A fitted model's guesses for real and hypothetical materials (not calculations).

We ran ML-r2SCAN+rVV10 on Co(0001) on HfSi(111) (FeB structure) and found that its interface distance d_int is 1.40 angstrom.
When NiAu2(CN)8·8H2O (P-1) is calculated with ML-r2SCAN+rVV10, the net magnetization is 0.035 μ_B/atom.
When MoRh6Ni2 (C2/m) is calculated with ML-r2SCAN meta-GGA, the energy width of the spin-wave spectrum is 133 meV.
When the interface of CdSe with MgSe0.75S0.25 grown on Zn0.125Cd0.875Se(001) is calculated with ML-HSE06 with spin–orbit coupling, the predicted band gap E_g of the first layer is 1.36 eV.
When Sc6Ni2Ag (Immm) is calculated with ML-r2SCAN meta-GGA, the vibrational Helmholtz free energy at 50 K is 28.6 meV/atom.
We ran ML-r2SCAN+rVV10 shifted to the HSE06 gap on C4H5N3O5 (P-1) and found that its ideal solar cell efficiency for a 0.5 μm thick absorber with direct absorption only is 0.3 %.
We ran ML-r2SCAN+rVV10 on Sc4Y2Se9 (P-3c1) and found that its theoretical density is 4.69 g/cm3.
When Sn2La3 (R-3) is calculated with ML-r2SCAN meta-GGA, the volume-normalised absorption cross-section of a small spherical particle in water over 400–700 nm is 17.1 μm²/μm³.
When the neutral Sc vacancy in Ir2Sc3Ge3 (Cmcm) (Sc-rich regime) is calculated with ML-r2SCAN meta-GGA, the change in total magnetization is 0.00 μ_B.
We ran ML-r2SCAN with HSE06 band edges on interstitial H in Y3Au3Sb4 (I-43d) (remark: further charges may be stable) and found that its (+/0) CTL below the CBM is 0.02 eV.
When Bi2CuMn2 (P-6m2) is calculated with ML-r2SCAN meta-GGA, the interband part of Im ε(ω) at a photon energy of 3 eV is 14.1.
When Bi2GeTe4 (C2/m) (evaluated at temperature T = 300 K) is calculated with ML-r2SCAN+rVV10, the lattice thermal conductivity κ_L for 100 nm grains is 0.73 W/(m K).
When ScNaRb2Sb2 (Ibam) is calculated with ML-r2SCAN+rVV10, the SOC-corrected cohesive energy is 2.87 eV per atom.
We ran ML-r2SCAN+rVV10 with HSE06 band edges on As replacing Te in Nb2SiTe4 (P21/c) (remark: further charges may be stable) and found that its (0/-) CTL below the CBM is 0.26 eV.
We ran ML-r2SCAN meta-GGA on BaTa4MnB2Au2S8 (I222) and found that its ρ × λ (best axis) is 51.0 ×10⁻¹⁶ Ω m².
When the (10-1) facet of CrSc2Cl8 (C2/m) is calculated with ML-r2SCAN+U, the isotropic part of the surface stress tensor (positive for tension) is 0.21 N/m.